{"compound": "ScHfAg₄", "space_group": "P4/mmm", "system": "migration of the Sc interstitial, path: the easiest", "method": "ML-r2SCAN on a learned potential's paths", "migration barrier [eV]": 0.75}
{"compound": "V₃Sn₂Sb", "space_group": "P6/mmm", "system": "migration of the vanadium interstitial, path: the easiest", "method": "ML-r2SCAN+rVV10 on a learned potential's paths", "migration barrier [eV]": 0.95}
{"compound": "Na₄HgP₂", "space_group": "R3̄m", "system": "migration of the P interstitial, path: the easiest", "method": "ML-r2SCAN on a learned potential's paths", "migration barrier [eV]": 0.67}
{"compound": "pyrochlore Y₂Mn₂O₇", "system": "O vacancy hopping, ion charge: -2, path: the easiest", "method": "ML-HSE06 on a learned potential's paths", "migration barrier [eV]": 0.85}
{"compound": "ScSb₃Te₆", "space_group": "R3̄m", "system": "migration of the Sc interstitial, ion charge: 3, path: the easiest", "method": "ML-HSE06 on a learned potential's paths", "migration barrier [eV]": 1.04}
{"compound": "Tl₂YNpO₆", "space_group": "Fm3̄m", "system": "O vacancy hopping, ion charge: -2, path: the easiest", "method": "ML-r2SCAN on a learned potential's paths", "migration barrier [eV]": 0.69}
{"compound": "Ga₃MoO₆", "space_group": "P2₁/m", "system": "migration of the O interstitial, path: the easiest", "method": "ML-r2SCAN on a learned potential's paths", "migration barrier [eV]": 0.92}
{"compound": "Cs₂Pb₂O₃", "space_group": "I2₁3", "system": "Cs vacancy hopping, ion charge: 1, path: the easiest", "method": "ML-r2SCAN+rVV10 on a learned potential's paths", "migration barrier [eV]": 0.57}
{"compound": "SrCu2ThS4", "space_group": "C2/m", "system": "S migration by the interstitial mechanism, path: the easiest", "method": "ML-r2SCAN+rVV10 on a learned potential's paths", "migration barrier [eV]": 0.67}
{"compound": "Ni₂SiO₄", "space_group": "P6₃mc", "system": "Si vacancy hopping, ion charge: 2, path: the easiest", "method": "ML-r2SCAN on a learned potential's paths", "migration barrier [eV]": 2.21}
{"compound": "Mg₄GeS₆", "space_group": "Cc", "system": "migration of the S interstitial, path: the easiest", "method": "ML-HSE06 on a learned potential's paths", "migration barrier [eV]": 0.67}
{"compound": "InN", "space_group": "P6₃mc", "system": "migration of the In interstitial, ion charge: 3, path: the easiest", "method": "ML-r2SCAN on a learned potential's paths", "migration barrier [eV]": 0.81}
{"compound": "AgCdSI", "space_group": "Pmma", "system": "Ag migration by the interstitial mechanism, charge: 1, path: the easiest", "method": "ML-r2SCAN+rVV10 on a learned potential's paths", "migration barrier [eV]": 0.09}
{"compound": "Ba₂Nb₂WO₁₀", "space_group": "Pbca", "system": "Ba vacancy hopping, ion charge: 2, path: the easiest", "method": "ML-HSE06 on a learned potential's paths", "migration barrier [eV]": 1.48}
{"compound": "Cs2GaAlSe3S", "space_group": "C2/c", "system": "Se migration by the vacancy mechanism, charge: 2, path: the easiest", "method": "ML-r2SCAN+rVV10 on a learned potential's paths", "migration barrier [eV]": 0.67}
{"compound": "RbAs4O6At", "space_group": "P6/mmm", "system": "As migration by the vacancy mechanism, charge: 2, path: the easiest", "method": "ML-HSE06 on a learned potential's paths", "migration barrier [eV]": 1.19}
{"compound": "Sr2In3Pb", "space_group": "Fmmm", "system": "In migration by the interstitial mechanism, path: the easiest", "method": "ML-r2SCAN on a learned potential's paths", "migration barrier [eV]": 0.36}
{"compound": "Si2BP", "space_group": "I-42d", "system": "P migration by the vacancy mechanism, path: the easiest", "method": "ML-HSE06 on a learned potential's paths", "migration barrier [eV]": 2.98}
{"compound": "BaBiBTe4", "space_group": "C2/m", "system": "Ba migration by the vacancy mechanism, charge: 2, path: the easiest", "method": "ML-r2SCAN+rVV10 on a learned potential's paths", "migration barrier [eV]": 1.01}
{"compound": "BeS", "space_group": "F4̄3m", "system": "Be vacancy hopping, ion charge: 2, path: the easiest", "method": "ML-HSE06 on a learned potential's paths", "migration barrier [eV]": 1.66}
{"compound": "Tl₃BiSbH₃O₇", "space_group": "Cmc2₁", "system": "O vacancy hopping, ion charge: -2, path: the easiest", "method": "ML-HSE06 on a learned potential's paths", "migration barrier [eV]": 0.55}
{"compound": "Ba₂Al", "space_group": "Pnma", "system": "Ba vacancy hopping, path: the easiest", "method": "ML-r2SCAN on a learned potential's paths", "migration barrier [eV]": 0.31}
{"compound": "Ba4ThTi3O12", "space_group": "I4mm", "system": "Ba migration by the vacancy mechanism, charge: 2, path: the easiest", "method": "ML-HSE06 on a learned potential's paths", "migration barrier [eV]": 3.94}
{"compound": "Cu4MgO3", "space_group": "Ima2", "system": "O migration by the vacancy mechanism, charge: -2, path: the easiest", "method": "ML-r2SCAN on a learned potential's paths", "migration barrier [eV]": 0.82}
{"compound": "NaAlSe2", "space_group": "I-42d", "system": "Na migration by the vacancy mechanism, charge: 1, path: the easiest", "method": "ML-HSE06 on a learned potential's paths", "migration barrier [eV]": 0.22}
{"compound": "CuLuO₂", "space_group": "R3̄m", "system": "migration of the Cu interstitial, ion charge: 1, path: the easiest", "method": "ML-r2SCAN on a learned potential's paths", "migration barrier [eV]": 0.31}
{"compound": "Pd(CO3)2", "space_group": "P21/c", "system": "Pd migration by the vacancy mechanism, charge: 2, path: the easiest", "method": "ML-HSE06 on a learned potential's paths", "migration barrier [eV]": 2.21}
{"compound": "Ba2LaCu5S6", "space_group": "C2/m", "system": "Ba migration by the interstitial mechanism, charge: 1, path: the easiest", "method": "ML-r2SCAN+rVV10 on a learned potential's paths", "migration barrier [eV]": 1.09}
{"compound": "Y₅CoSb₃Te₆Se₃", "space_group": "P6₃mc", "system": "Te vacancy hopping, ion charge: -2, path: the easiest", "method": "ML-r2SCAN+rVV10 on a learned potential's paths", "migration barrier [eV]": 1.30}
{"compound": "Al₂O₂Se", "space_group": "Cmc2₁", "system": "O vacancy hopping, ion charge: 2, path: the easiest", "method": "ML-r2SCAN+rVV10 on a learned potential's paths", "migration barrier [eV]": 1.22}
{"compound": "La₂C₂O₇", "space_group": "Fd3̄m", "system": "migration of the O interstitial, ion charge: -2, path: the easiest", "method": "ML-HSE06 on a learned potential's paths", "migration barrier [eV]": 1.13}
{"compound": "tilasite (CaMg(AsO₄)F)", "system": "As vacancy hopping, ion charge: 2, path: the easiest", "method": "ML-HSE06 on a learned potential's paths", "migration barrier [eV]": 1.71}